Estimated by a model fitted to DFT

Compound	Functional	Remark	Work of separation W$_{sep}$ [J m⁻²]
Pmn21 WTe2(001) on P21/c PrCuS2(001)	surrogate r²SCAN+rVV10	this method failed a lab check: work of separation	0.39